formula & method & remark & result \\
\hline
amorphous Mg56Ge44 oxide & ML-HSE06 & a learned potential made the glass & predicted electronic band gap taking tail states into account 4.6 eV \\
amorphous Sb63Sc21Ti16 oxynitride with 35% N & ML-HSE06 & a learned potential made the glass & predicted electronic band gap taking tail states into account 2.7 eV \\
melt-quenched amorphous Ge₁₄Si₇₆Sb₁₀ (at.%) & ML-HSE06 & a learned potential made the glass & predicted energy gap excluding band tails 1.9 eV \\
amorphous Ge23Si8Se69 & ML-HSE06 & a learned potential made the glass & predicted energy gap excluding band tails 2.4 eV \\
melt-quenched amorphous GeO₁.₁₁N₀.₆ & ML-HSE06 & a learned potential made the glass & predicted electronic band gap taking tail states into account 3.3 eV \\
melt-quenched amorphous Si₀.₅₈Mg₀.₃₆Sc₀.₀₆O₁.₂₉N₀.₂₁ & ML-r²SCAN & a learned potential made the glass & predicted electronic band gap taking tail states into account 3.6 eV \\
melt-quenched amorphous Ge₄₆Sb₂₆Te₁₈S₁₀ (at.%) & ML-r2SCAN+D3 & a learned potential made the glass & predicted energy gap excluding band tails 1.1 eV \\
melt-quenched amorphous Ge₀.₈₄Ta₀.₁₆O₁.₈₁N₀.₁₈ & ML-HSE06 & a learned potential made the glass & predicted electronic band gap taking tail states into account 4.1 eV \\
melt-quenched amorphous (La₂O₃)₀.₃₇₈(Ta₂O₅)₀.₃₀₃(TiO₂)₀.₃₁₉ & ML-r²SCAN & a learned potential made the glass & predicted electronic band gap taking tail states into account 3.7 eV \\
amorphous Ga25Se75 & ML-r2SCAN+D3 & a learned potential made the glass & predicted energy gap excluding band tails 1.3 eV \\
amorphous Al42Y37Ta21 oxynitride with 29% N & ML-r²SCAN & a learned potential made the glass & predicted electronic band gap taking tail states into account 3.1 eV \\
melt-quenched amorphous Si₂₂Sb₂₆Te₉S₄₃ (at.%) & ML-HSE06 & a learned potential made the glass & predicted energy gap excluding band tails 2.1 eV \\